Surrogate-model predictions

Calculations on tetragonal hafnium oxide (001) with a rhombohedral barium hexafluorostannate (112̄0) overlayer with surrogate r2SCAN+rVV10 yield a W_sep of 1.43 J m-2.
With surrogate r2SCAN+rVV10, we obtain for cubic zinc telluride (111)B with a tetragonal indium(101) overlayer (remark: this method failed a lab check: work of separation) a W_sep of 0.7 J m-2.
Calculations on cubic Mo₃Ge(100) with a cubic Ba₃SnO(100) overlayer with surrogate r2SCAN+rVV10 yield a W_sep of 2.04 J m-2.
Calculations on Fm-3m Cu(100) on Fm-3m Li2Se(111) with surrogate r2SCAN+rVV10 (remark: this method failed a lab check: work of separation) yield a W_sep of 0.74 J m-2.
With surrogate r2SCAN+rVV10, we obtain for C2/m NbSb2(20-1) on Pm-3m TiRe(110) a W_sep of 3.25 J m-2.
Calculations on cubic rubidium selenide (110) with a tetragonal molybdenum monoboride (001) overlayer with surrogate r2SCAN+rVV10 (remark: this method failed a lab check: work of separation) yield a W_sep of 0.8 J m-2.
With surrogate r2SCAN+rVV10, we obtain for cubic platinum(100) with a trigonal discandium carbide (0001) overlayer a W_sep of 5.65 J m-2.
With surrogate r2SCAN+rVV10, we obtain for cubic zinc telluride (110) with an orthorhombic copper monotelluride (001) overlayer (remark: this method failed a lab check: work of separation) a W_sep of 0.18 J m-2.
Calculations on rhombohedral cesium germanium iodide (112̄0) with a cubic MgRh₂O₄(110) overlayer with surrogate r2SCAN+rVV10 yield a W_sep of 2 J m-2.
Calculations on monoclinic Pt₃Si(110) with a hexagonal ytterbium disilicide (101̄1) overlayer with surrogate r2SCAN+rVV10 yield a W_sep of 3.09 J m-2.
With surrogate r2SCAN+rVV10, we obtain for Pm-3m CuAu3(100) on Pnnm PtGe2(010) a W_sep of 2.43 J m-2.
Calculations on tetragonal tin dioxide (110) with a hexagonal niobium gallium carbide (101̄0) overlayer with surrogate r2SCAN+rVV10 (remark: this method failed a lab check: work of separation) yield a W_sep of 1.96 J m-2.